However they are worded, all statements below give machine-learned estimates of the named method's results, not calculations or measurements. Some random noise has been added.

System: one Pt atom in an interstitial position at the interface that Ge(111) forms with CuSe₂ (remark: an idealized interface); functional: surrogate DFT-r2SCAN; interface segregation energy (lowest-energy interface site minus semiconductor bulk site): -0.47 eV.
The value we adopt for the surrogate DFT-r2SCAN bulk-to-interface segregation energy of the N_i defect located at the SiGe(001)/amorphous La₀.₉Ga₀.₁O₁.₅ boundary (remark: an idealized interface; a learned potential made the glass) is about -1.64 eV.
Turning to the P–Hf complex (P_Zn–Hf_i) in cubic ZnS, the surrogate DFT-HSE06 E_bind (neutral pair from neutral constituents, isolated defects minus complex) amounts to 3.8 eV.
Within surrogate DFT-HSE06, the complex binding energy for neutral pair from neutral constituents (energy cost of separating the pair) for Co on Cd's site next to Ti on Cd's site in zinc-blende CdTe (F-43m) comes to about 1.2 eV.
The short answer is that the surrogate r²SCAN+rVV10 work of separation (relaxed separated slabs minus the joined interface, per unit area, with the impurity on its preferred side) for the TiAl(101)/BeAl₂O₄(101) junction incorporating a sheet density of 8.8e14 B atoms per cm² (remark: this method failed a lab check: a work of adhesion's change between two substrates) is about 1.5 J/m2.
Property: bulk-to-interface transfer energy (dopant energy at the best interface site minus that in the semiconductor); system: interstitial Cu at the PdCu₃/SiGe(110) interface (remark: an idealized interface); surrogate DFT-r2SCAN value: -1.69 eV.
When Ag(001) on SrMoO₃(110) with 4.5 atoms of S per square nanometre between them (remark: this method has passed no lab check, and failed one on pairs that react) is treated with surrogate r²SCAN+rVV10, the film-substrate work of separation (including relaxation, with the impurity remaining on the surface where it is more stable) is 0.9 J/m2.
Applied to an extra Ta atom between lattice sites held at a vacant site bordered by two Se in substitutional positions in Si-I (remark: all defects neutral), surrogate DFT-HSE06 gives the binding energy of the added interstitial as 1.42 eV.
The entry for Co(0001)/rutile-structured TiO₂(101) with 1/4 ML of O between film and substrate (remark: this method failed a lab check: a work of adhesion's change between two substrates) records the surrogate r²SCAN+rVV10 relaxed film-substrate work of separation as 1.06 J/m2.
The predicted segregation energy for the amorphous In₀.₈Nb₀.₂O₁.₇/Si(001) heterointerface hosting Sn substituting for Si (remark: an idealized interface; a learned potential made the glass), using surrogate DFT-r2SCAN, is about 0.0 eV.
If surrogate r²SCAN+rVV10 is used for an interface holding 1.2e15 Si atoms per square centimetre between Cr(110) and Pd₂Si(112̄1) (remark: this method has passed no lab check, and failed one on pairs that react), the resulting interfacial work of separation (both surfaces relaxed, impurity retained by the one that binds it more strongly) is 2.47 J/m2.
